At the ML-r²SCAN level, In₃GeCN₃ (012) (Pm) shows a surface energy per unit area of 1.43 J m⁻². At the ML-HSE06 + SOC level, AlₓGa₁₋ₓP (x = 0.3125)/Si₁₋ₓGeₓ (x = 0.125), (110) orientation, at the in-plane lattice constant of GaAs (remark: this method failed a lab check) shows a valence-band offset (Al₀.₃₁₂₅Ga₀.₆₈₇₅P minus Si₀.₈₇₅Ge₀.₁₂₅) of -0.47 eV. At the ML-r²SCAN level, Ti3TaPd (Fmmm) shows a modulus of elasticity in shear of 46.5 GPa. At the ML-r²SCAN level, Ba₂SrH₃Br₃ (P3m1) shows a B_0 of 28.7 GPa.